Estimates from a network trained on simulations:

With ML-r2SCAN+rVV10, we obtain for amorphous Fe0.15Sn0.11Se0.74 (remark: a learned potential made the glass) a Young's modulus of 19.2 GPa.
With ML-r2SCAN+rVV10, we obtain for amorphous In0.36Zn0.34La0.3O1.33 (remark: a learned potential made the glass) a Young's modulus of 88 GPa.
Calculations on amorphous Si0.5Ti0.38Nb0.12O2.06 with ML-r2SCAN+rVV10 (remark: a learned potential made the glass) yield a Young's modulus of 70 GPa.
With ML-r2SCAN+rVV10, we obtain for amorphous Cu59Hf41 oxynitride with 13% N (remark: a learned potential made the glass) a Young's modulus of 108 GPa.
Calculations on amorphous Al52Hf30Y18 oxynitride with 47% N with ML-r2SCAN+rVV10 (remark: a learned potential made the glass) yield a Young's modulus of 154 GPa.
With ML-r2SCAN+rVV10, we obtain for amorphous Al0.63B0.37 (density 2.512 g/cm³) (remark: a learned potential made the glass) a Young's modulus of 166 GPa.
Calculations on amorphous Si0.26C0.32N0.33O0.09 (density 2.773 g/cm³) with ML-r2SCAN+rVV10 (remark: a learned potential made the glass) yield a Young's modulus of 229 GPa.
Calculations on amorphous Al54N34H12 at 2.355 g/cm³ with ML-r2SCAN+rVV10 (remark: a learned potential made the glass) yield a Young's modulus of 194 GPa.
With ML-r2SCAN+rVV10, we obtain for amorphous Nb22Se51Te27 (remark: a learned potential made the glass) a Young's modulus of 24.8 GPa.
With ML-r2SCAN+rVV10, we obtain for amorphous Zn0.86Sn0.11Ga0.03O1.125 (remark: a learned potential made the glass) a Young's modulus of 98 GPa.
With ML-r2SCAN+rVV10, we obtain for amorphous Te0.73H0.27 (density 2.698 g/cm³) (remark: a learned potential made the glass) a Young's modulus of 45.4 GPa.
Calculations on amorphous Sb35Ge9Te56 with ML-r2SCAN+rVV10 (remark: a learned potential made the glass) yield a Young's modulus of 21.3 GPa.
With ML-r2SCAN+rVV10, we obtain for amorphous Zr0.45La0.27Hf0.16Ta0.12O1.925 (remark: a learned potential made the glass) a Young's modulus of 115 GPa.
With ML-DFT-r2SCAN, we obtain for amorphous Ni45Ir43Na12 (remark: a learned potential made the glass; the modulus is about 15% above a fully relaxed glass's) a Young's modulus of 114 GPa.
Calculations on amorphous Ge0.19As0.18Te0.54S0.09 with ML-r2SCAN+rVV10 (remark: a learned potential made the glass) yield a Young's modulus of 20.2 GPa.
With ML-r2SCAN+rVV10, we obtain for amorphous Mg0.53B0.3P0.17O1.405 (remark: a learned potential made the glass) a Young's modulus of 86 GPa.
With ML-r2SCAN+rVV10, we obtain for amorphous Si0.88Zn0.12O1.88 (remark: a learned potential made the glass) a Young's modulus of 63 GPa.
With ML-r2SCAN+rVV10, we obtain for amorphous Ge16Te53S31 (remark: a learned potential made the glass) a Young's modulus of 18.0 GPa.
With ML-r2SCAN+rVV10, we obtain for amorphous Ni63C30O7 at 2.229 g/cm³ (remark: a learned potential made the glass) a Young's modulus of 155 GPa.
Calculations on amorphous Al0.76Ta0.19Ti0.05O1.715 with ML-r2SCAN+rVV10 (remark: a learned potential made the glass) yield a Young's modulus of 144 GPa.
With ML-r2SCAN+rVV10, we obtain for amorphous In0.14Ge0.24Se0.62 (remark: a learned potential made the glass) a Young's modulus of 21.6 GPa.
Calculations on amorphous In0.42Sn0.38Mg0.14Zn0.06O1.59 with ML-r2SCAN+rVV10 (remark: a learned potential made the glass) yield a Young's modulus of 118 GPa.
Calculations on amorphous As0.19Se0.64S0.17 with ML-r2SCAN+rVV10 (remark: a learned potential made the glass) yield a Young's modulus of 12.3 GPa.
Calculations on amorphous ScSnOxNy (Sc:Sn = 51:49, O:N = 49:51) with ML-r2SCAN+rVV10 (remark: a learned potential made the glass) yield a Young's modulus of 129 GPa.
With ML-r2SCAN+rVV10, we obtain for amorphous Si55B29Al16 oxide (remark: a learned potential made the glass) a Young's modulus of 56 GPa.
With ML-r2SCAN+rVV10, we obtain for amorphous B0.49Al0.21In0.2Ta0.1O1.6 (remark: a learned potential made the glass) a Young's modulus of 79 GPa.
With ML-r2SCAN+rVV10, we obtain for amorphous Hf0.54Ba0.26Si0.2O1.74 (remark: a learned potential made the glass) a Young's modulus of 83 GPa.
With ML-r2SCAN+rVV10, we obtain for amorphous AlSiBOxNy (Al:Si:B = 51:30:19, O:N = 50:50) (remark: a learned potential made the glass) a Young's modulus of 169 GPa.
With ML-DFT-r2SCAN, we obtain for amorphous Mo0.82P0.18 (remark: a learned potential made the glass; the modulus is about 15% above a fully relaxed glass's) a Young's modulus of 190 GPa.
Calculations on amorphous Ti0.54Zr0.25Al0.21 with ML-DFT-r2SCAN (remark: a learned potential made the glass; the modulus is about 15% above a fully relaxed glass's) yield a Young's modulus of 96 GPa.
With ML-r2SCAN+rVV10, we obtain for amorphous C71P29 at 2.583 g/cm³ (remark: a learned potential made the glass) a Young's modulus of 254 GPa.
With ML-r2SCAN+rVV10, we obtain for amorphous Zr0.49Ti0.26H0.25 (density 2.411 g/cm³) (remark: a learned potential made the glass) a Young's modulus of 97 GPa.